{"compound": "glassy Sc0.52W0.48O2.22", "method": "ML-r2SCAN+rVV10", "remark": "a learned potential made the glass", "density [g/cm³]": 5.3}